Estimated by a model fitted to DFT

Calculations on TiRu(110) (Pm-3m) on B6P(10-11) (R-3m) with ML-estimated r2SCAN+rVV10 (remark: this method failed a lab check: work of separation) yield an ideal work of separation (W_sep) of 5.14 J/m^2.

With ML-estimated r2SCAN+rVV10, we obtain for VNi3(112) (I4/mmm) on Zr(10-10) (P6_3/mmc) an ideal work of separation (W_sep) of 4.5 J/m^2.

Calculations on TaB(010) (Cmcm) on Ni(100) (Fm-3m) with ML-estimated r2SCAN+rVV10 yield an ideal work of separation (W_sep) of 5.25 J/m^2.

With ML-estimated r2SCAN+rVV10, we obtain for the Ta(110)/N-terminated tungsten carbide-type TaN(10−12) interface (remark: this method has passed no lab check, and failed one on pairs that react) a separation work of 4.52 J/m^2.

With ML-estimated r2SCAN+rVV10, we obtain for MoSi2(110) (I4/mmm) on Zn(10-10) (P6_3/mmc) an ideal work of separation (W_sep) of 2.5 J/m^2.

Calculations on TaN(10-10) (P-62m) on ThGe(100) (Fm-3m) with ML-estimated r2SCAN+rVV10 yield an ideal work of separation (W_sep) of 3.06 J/m^2.

Calculations on P63/mmc Er(0001) on Cmcm FeAl6(001) with ML-estimated r2SCAN+rVV10 yield an ideal work of separation (W_sep) of 3.1 J/m^2.

With ML-estimated r2SCAN+rVV10, we obtain for Ti3SiC2(0001) (P6_3/mmc) on ZrGe(001) (Pnma) an ideal work of separation (W_sep) of 3.51 J/m^2.

With ML-estimated r2SCAN+rVV10, we obtain for YSi2(001) (I4_1/amd) on LaPb3(100) (Pm-3m) an ideal work of separation (W_sep) of 1.6 J/m^2.

With ML-estimated r2SCAN+rVV10, we obtain for Fm-3m SnF3(110) on P21/c SrBiO3(010) an ideal work of separation (W_sep) of 1.76 J/m^2.

Calculations on the CuAu(101)/Y2O3(110) interface with ML-estimated r2SCAN+rVV10 (remark: this method failed a lab check: a work of adhesion's change between two substrates) yield a separation work of 1.04 J/m^2.

Calculations on Al(111) (Fm-3m) on Ti5Te4(100) (I4/m) with ML-estimated r2SCAN+rVV10 yield an ideal work of separation (W_sep) of 0.58 J/m^2.

Calculations on PrCd(111) (Pm-3m) on CaHI(001) (P4/nmm) with ML-estimated r2SCAN+rVV10 (remark: this method failed a lab check: work of separation) yield an ideal work of separation (W_sep) of 0.32 J/m^2.

With ML-estimated r2SCAN+rVV10, we obtain for Ta(110) (Im-3m) on BaNiO3(11-20) (P6_3/mmc) (remark: this method failed a lab check: work of separation) an ideal work of separation (W_sep) of 4.92 J/m^2.

With ML-estimated r2SCAN+rVV10, we obtain for the Ce(001)/ZrSi(210) interface (remark: this method has passed no lab check, and failed one on pairs that react) a separation work of 2.32 J/m^2.

With ML-estimated r2SCAN+rVV10, we obtain for PtTe(0001) (R-3m) on Sr2NBr(0001) (R-3m) (remark: this method failed a lab check: work of separation) an ideal work of separation (W_sep) of 0.26 J/m^2.